Estimated by a model fitted to DFT

compound; symmetry; case; method; remark; result
molybdenite (MoS₂); P6₃/mmc, #194; Li_Mo–V_Mo complex; ML-predicted HSE06; shallow levels aren't counted; charge-state transition level (2-/3-) referenced to the VBM 1.2 eV
sapphire (Al₂O₃); -; Fe_Al–Hᵢ complex; ML-predicted HSE06; -; binding energy (neutral defects, > 0 is attractive) 3.04 eV
CaF2; Fm-3m; W on Ca's site next to a vacancy of Ca; ML-HSE06; shallow levels aren't counted; charge-state transition level (2-/3-) referenced to the VBM 8.82 eV
diamond cubic Si; Fd-3m, #227; Pt_Si–Crᵢ complex; surrogate HSE06; -; binding energy (neutral defects, > 0 is attractive) 1.62 eV
wurtzite AlN; P6₃mc, #186; B_Al–La_Al complex; ML-predicted HSE06; -; binding energy (Fermi energy at mid-gap, > 0 is attractive) 0.59 eV
MgO; Fm-3m; Ge on Mg's site next to Te on O's site; estimated HSE06; -; binding energy ((Ge_Mg-Te_O)⁻ formed from Ge_Mg⁻ + Te_O⁰, > 0 is attractive) 1.08 eV
4H-SiC; -; Sc_Si–Zn_C complex; ML-predicted HSE06; shallow levels aren't counted; charge-state transition level (-/2-) referenced to the VBM 2.02 eV
wurtzite GaN; -; Cd_Ga–Zn_Ga complex; ML-estimated HSE06; shallow levels aren't counted; charge-state transition level (0/-) under the CBM 2.77 eV
monoclinic HfO₂; P2₁/c, #14; vanadium hopping between interstitial positions, q = +3; surrogate HSE06; -; migration barrier 2.62 eV
ZnS; F-43m; Ta migration by the vacancy mechanism, zinc-blende, on Zn's site, paired with a vacancy of Zn, charge +1; ML-predicted r2SCAN; -; migration barrier 1.69 eV
cubic In₂O₃; -; C_O–Oᵢ complex; ML-estimated HSE06; -; binding energy (neutral defects, > 0 is attractive) 3.83 eV
m-ZrO₂; -; Sb_Zr–Nᵢ complex; ML-predicted HSE06; -; binding energy ((Sb_Zr-Nᵢ)²⁺ formed from Sb_Zr⁺ + Nᵢ⁺, > 0 is attractive) 0.07 eV
tungstenite (WS₂); P6₃/mmc, #194; Crᵢ–Oᵢ complex; estimated HSE06; shallow levels aren't counted; charge-state transition level (2+/0) referenced to the VBM 0.39 eV
rhombohedral LaAlO₃; R-3c, #167; cobalt hopping between interstitial positions, q = +1; surrogate r2SCAN; -; migration barrier 2.07 eV
sphalerite ZnSe; -; Ag_Zn–W_Zn complex; ML-HSE06; shallow levels aren't counted; charge-state transition level (0/-) referenced to the VBM 1.92 eV
beta-Si₃N₄; P6₃/m, #176; Sr_Si–Kᵢ complex; ML-HSE06; shallow levels aren't counted; charge-state transition level (+/0) referenced to the VBM 1.12 eV
wurtzite ZnO; P6₃mc, #186; iron hopping between interstitial positions, q = +3; ML-predicted HSE06; -; migration barrier 0.88 eV
C; Fd-3m, #227; Ba_C–Si_C complex; ML-HSE06; shallow levels aren't counted; charge-state transition level (+/0) referenced to the VBM 0.95 eV
cuprite (Cu₂O); -; C_O–Ta_Cu complex; surrogate HSE06; shallow levels aren't counted; charge-state transition level (+/0) referenced to the VBM 0.83 eV
alpha-quartz SiO2; P3221; C on O's site next to Y on Si's site; ML-predicted HSE06; -; binding energy (Fermi energy at mid-gap, > 0 is attractive) 0.87 eV
HfZrO₄; Pc, #7; Ta_Zr–Nᵢ complex, alloy in an ordered configuration; ML-estimated HSE06; shallow levels aren't counted; charge-state transition level (2-/4-) under the CBM 0.19 eV
rutile TiO2; P42/mnm; Lu on Ti's site next to Mg on Ti's site; ML-HSE06; shallow levels aren't counted; charge-state transition level (0/-) referenced to the VBM 0.45 eV
CdTe; F-43m; Pd migration by the interstitial mechanism, zinc-blende, charge +1; ML-r2SCAN; -; migration barrier 0.28 eV
wurtzite BeO; P6₃mc, #186; W_Be–Zr_Be complex; surrogate HSE06; -; binding energy ((W_Be-Zr_Be)²⁻ formed from W_Be²⁻ + Zr_Be⁰, > 0 is attractive) 2.31 eV
AlAs; F-43m; Ca migration by the vacancy mechanism, zinc-blende, on Al's site, paired with a vacancy of Al, charge -4; ML-estimated r2SCAN; -; migration barrier 2.13 eV
diamond-cubic Ge; -; S_Ge–Cuᵢ complex; ML-estimated HSE06; -; binding energy (Fermi energy at the conduction band edge, > 0 is attractive) 0.79 eV
β-Ga₂O₃; C2/m, #12; lutetium hopping between interstitial positions, q = +3; ML-predicted r2SCAN; -; migration barrier 1.49 eV
HfSiO₄; I4₁/amd, #141; C_Hf–Fe_Si complex; ML-estimated HSE06; -; binding energy (neutral defects, > 0 is attractive) 1.2 eV
zincblende SiGe; -; As_Si–Pd_Ge complex, alloy in an ordered configuration; ML-HSE06; -; binding energy (Fermi energy at the conduction band edge, > 0 is attractive) 1.06 eV
zincblende GaSb; -; Ga_Sb–S_Sb complex; estimated HSE06; -; binding energy (Fermi energy at mid-gap, > 0 is attractive) 0.52 eV
cubic Sc2O3; Ia-3; vacancy of O next to interstitial Cl; ML-HSE06; -; binding energy ((V_O-Clᵢ)⁺ formed from V_O⁺ + Clᵢ⁰, > 0 is attractive) 1.92 eV
BN; P63/mmc; Pt migration by the interstitial mechanism, hexagonal, charge +2; surrogate r2SCAN; -; migration barrier 0.61 eV